Formula	Symmetry	Case	Functional	Remark	Result
Fr4GeO3	P21/m, No. 11	-	ML-DFT-r2SCAN	-	incompressibility 16.9 GPa
BaMgP	P4/nmm, No. 129	-	ML-r²SCAN+rVV10	-	formation energy from the elements -0.93 eV atom⁻¹
BeInRbTe6Zn3	I-42m, No. 121	-	ML-DFT-HSE06	-	predicted band gap 1.99 eV
Cu2CdPtO4	Cmmm	-	ML-r²SCAN+U and HSE06	-	static dielectric constant κ 9.3
Ca6CoN5	P63/mcm, No. 193	-	ML-DFT-r2SCAN	without LO-TO splitting	top zone-centre optical mode 713 cm⁻¹
bilayer VPS4	-	-	ML-r²SCAN+rVV10	this method failed a lab check	W_sep 0.246 J/m^2
P-3m1 ZrTe2(0001) on Im-3m Fe(100)	-	-	ML-r²SCAN+rVV10	this method failed a lab check	ideal work of separation 1.35 J/m^2
CsCl-type PrHg(110) on monoclinic Pb2O3(10-1)	-	-	ML-r²SCAN+rVV10	this method failed a lab check	ideal work of separation 3.70 J/m^2
ordered Cd0.25Zn0.75S	P-43m, No. 215	Ge_Zn center, at the chemical potential limit most favorable to the defect	ML-r²SCAN with HSE06 band edges	further charges may be stable	ΔHf (EF = E_VBM + Eg/2) 1.00 eV
tetragonal LaCuOS(001) on trigonal CaI2(0001)	-	-	ML-r²SCAN+rVV10	this method failed a lab check	ideal work of separation 0.37 J/m^2
KCuSc2S4	R3m	-	ML-r²SCAN+rVV10	-	incompressibility 68 GPa
CuNaSeSnTe	Pnma, No. 62	(001) slab	ML-DFT-r2SCAN	-	γ_surf 0.23 J/m^2
InLiSe3Te	Cmcm, No. 63	-	ML-r²SCAN+rVV10	without LO-TO splitting	top zone-centre optical mode 276 cm⁻¹
gurimite (barium orthovanadate)	-	Fe_V center	ML-DD-RSH-CAM	further charges may be stable	(0/+1) CTL above the VBM 1.91 eV
As2Ba2Cd	Pnma, No. 62	-	ML-DFT-r2SCAN	-	average LTC at 300 K excluding isotope scattering, from r2SCAN Boltzmann transport calculations 1.06 W/(m·K)
arsenic dioxide (AsO2)	C2/c, No. 15	neutral V_As center, As-rich regime	ML-DFT-r2SCAN	-	E_f 6.35 eV
crystalline V3Nb deposited on amorphous ZrO2	-	-	ML-DFT-r2SCAN	a learned potential made the glass; this method failed a lab check	effective work function of the metal on the dielectric 3.63 eV
Sr3PdAl3Ge2	P-62m	(10-10) surface	ML-DFT-r2SCAN	-	workfunction 2.35 eV
silicon carbide (SiC)	P63mc, No. 186	B_Si center	an ML model of the study of a defect (r²SCAN, against HSE06's band edges)	further charges may be stable	E_form (mid-gap Fermi level, growth conditions favoring the defect) 1.50 eV
CdI2	Ibam	(010) surface	ML-r²SCAN+rVV10	-	ionization potential 6.68 eV
HgCdTe2	P-4m2	-	ML-r²SCAN+D4	-	formation energy from the elements -0.36 eV atom⁻¹
BaGe0.5Hf0.5O3/KSb0.5Nb0.5O3 heterostructure on Ba0.5Pb0.5SnO3(001)	-	-	an ML model of a dielectric-dependent hybrid + spin-orbit coupling	this method failed a lab check	valence band offset ΔEv (positive if lower in KNb0.5Sb0.5O3) -0.08 eV
a-In0.51Lu0.49O1.5	-	-	ML-r²SCAN+rVV10	a learned potential made the glass	Young's modulus 111 GPa
Cu(110)/BiOBr monolayer contact	-	-	ML-r²SCAN+rVV10	-	rigid work of separation 0.55 J/m^2
Co2F12GaSr	P1, No. 1	-	ML-r²SCAN+U	without LO-TO splitting	top zone-centre optical mode 658 cm⁻¹
lanthanum oxide (La2O3)	Ia-3, No. 206	Mg_La center	ML-r²SCAN with HSE06 band edges	further charges may be stable	(0/+1) CTL above the VBM 1.06 eV
O12Tm2W3	Pbcn, No. 60	-	ML-DFT-r2SCAN	-	static dielectric constant κ 5.88
TaRe deposited on amorphous Al2O3, with 2 interfacial O atoms per nm²	-	-	ML-DFT-r2SCAN	a learned potential made the glass	unrelaxed work of adhesion 2.63 J/m^2
FeRh2Ta	P4/mmm, No. 123	-	ML-DFT-r2SCAN	-	free-carrier plasma frequency 4.74 eV
C2/m Ti8Se3(001) on Pm-3m LaMg(110)	-	-	ML-r²SCAN+rVV10	this method failed a lab check	ideal work of separation 2.10 J/m^2
Ag4In9Pd14Zr4	P-3, No. 147	(01-11) slab	ML-DFT-r2SCAN	-	ΔE_ads(CO) at the r²SCAN level -1.54 eV
a-Al10Se28Te62	-	-	ML-r²SCAN+rVV10	a learned potential made the glass	mass density ρm 5.18 g/cm3